Properties predicted by machine learning for known or invented materials (not calculations):

ML-r²SCAN with hybrid band edges run on film of a-Hf₀.₉P₀.₁O₂.₀₅ on 3C-SiC (remark: a learned potential made the glass; this method failed a lab check) finished: electron barrier = 2.52 eV
ML-r²SCAN+rVV10 with HSE06 band edges run on Ag₃NbO₂S₂ (space group No. 35), N_O, defect formation energy minimized over growth conditions (remark: further charges may be stable) finished: formation energy with Fermi level in mid gap = 2.85 eV